Compound  Space group  System  Theory  Remark  Charge-state transition level (+/0) referenced to the VBM [eV]
rhombohedral Lu$_{6}$CdSnO$_{12}$  R3  missing Sn atom (v$_{Sn}$)  ML-HSE06  further charges may be stable  1.08
trigonal AlGaO$_{3}$  P$\bar{3}$1m  C-on-O substitution (C$_{O}$)  ML-HSE06  further charges may be stable  2.81
orthorhombic trilithium heptaphosphide  P2$_{1}$2$_{1}$2$_{1}$  S-on-P substitution (S$_{P}$)  ML-r2SCAN with HSE06 band edges  further charges may be stable  1.35
Sr3GeO5  P4/ncc  Tb on Sr's site  ML-HSE06  further charges may be stable; 4f levels left out  4.33
Ba5Hf2N6  P-1  interstitial Hf  ML-DD-RSH-CAM  further charges may be stable  2.54
monoclinic Rb$_{3}$Al$_{2}$As$_{3}$  P2$_{1}$/m  Si-on-Al substitution (Si$_{Al}$)  ML-r2SCAN+rVV10 with HSE06 band edges  further charges may be stable  1.52
orthorhombic Sr$_{2}$TeO$_{6}$  Pmn2$_{1}$  native O interstitial (O$_{i}$)  ML-r2SCAN with HSE06 band edges  further charges may be stable  1.33
K2AgSb  Cmcm  As on Sb's site  ML-HSE06  further charges may be stable  0.02
trigonal tellurium  P3$_{1}$21  H at an interstitial site (H$_{i}$)  ML-HSE06  further charges may be stable  0.55
cubic Sr$_{6}$Mg$_{2}$HgAs$_{6}$  F$\bar{4}$3m  Pt-on-As substitution (Pt$_{As}$)  ML-HSE06  further charges may be stable  0.62
trigonal BaHf(PO$_{4}$)$_{2}$  P$\bar{3}$  Cl-on-O substitution (Cl$_{O}$)  ML-r2SCAN with HSE06 band edges  further charges may be stable  4.52
tetragonal zirconium germanate  I4$_{1}$/amd  native Zr interstitial (Zr$_{i}$)  ML-HSE06  further charges may be stable  4.44
RaGaAlTe4  P4/nbm  Te on Al's site  ML-HSE06  further charges may be stable  1.05
tetragonal NaAlSe$_{2}$  I4/mcm  native Se interstitial (Se$_{i}$)  ML-HSE06  further charges may be stable  0.65
Cu2HgSiTe3S  Cm  Sm on Cu's site  ML-r2SCAN+rVV10 with HSE06 band edges  further charges may be stable; 4f levels left out  0.71
Mg3BN3  P63/mmc  Y on Mg's site  ML-HSE06  further charges may be stable  2.44
TlDySe2  R-3m  interstitial H  ML-r2SCAN with HSE06 band edges  further charges may be stable; 4f levels left out  0.38
cubic CdZn$_{7}$Se$_{8}$  F$\bar{4}$3m  Al-on-Zn substitution (Al$_{Zn}$)  ML-r2SCAN with HSE06 band edges  further charges may be stable  2.17
CuRhO2  R-3m  interstitial H  ML-DD-RSH-CAM  further charges may be stable  0.69
trigonal Ga$_{2}$NpF$_{6}$  P$\bar{3}$m1  native F interstitial (F$_{i}$)  ML-HSE06  further charges may be stable  0.45
orthorhombic RhGaO$_{3}$  Pnma  Si-on-Ga substitution (Si$_{Ga}$)  ML-r2SCAN with HSE06 band edges  further charges may be stable  2.65
cubic Li$_{14}$Hf$_{3}$SN$_{8}$  F$\bar{4}$3m  antisite S on the N sublattice (S$_{N}$)  ML-HSE06  further charges may be stable  3.53
tetragonal ZnTa$_{2}$N$_{4}$  P4$_{1}$22  Cr-on-Ta substitution (Cr$_{Ta}$)  ML-r2SCAN with HSE06 band edges  further charges may be stable  0.68
orthorhombic Mg$_{5}$(BO$_{3}$)$_{3}$F  Pnma  Tl-on-O substitution (Tl$_{O}$)  ML-HSE06  further charges may be stable  4.01
tetragonal AgMg$_{2}$InTe$_{4}$  I$\bar{4}$2m  Co-on-In substitution (Co$_{In}$)  ML-r2SCAN+rVV10 with HSE06 band edges  further charges may be stable  0.13
orthorhombic MgScVS$_{4}$  Imma  native vanadium interstitial  ML-HSE06  further charges may be stable  1.53
tetragonal Hf$_{2}$ON$_{2}$  I4/mmm  As-on-O substitution (As$_{O}$)  ML-r2SCAN with HSE06 band edges  further charges may be stable  1.03
Ba2GeO4  P21/c  interstitial O  ML-HSE06  further charges may be stable  1.05
cubic In$_{3}$HgO$_{3}$F$_{5}$  Fm$\bar{3}$m  native F interstitial (F$_{i}$)  ML-r2SCAN with HSE06 band edges  further charges may be stable  0.71
LuTaTi4C2O8  C2/c, no. 15  missing O atom  ML-HSE06  further charges may be stable  1.72
monoclinic sodium silicide  C2/c  Ga-on-Si substitution (Ga$_{Si}$)  ML-r2SCAN with HSE06 band edges  further charges may be stable  0.30
GaAl3Sb4  P-43m  Sb on Ga's site  ML-DD-RSH-CAM  further charges may be stable  0.97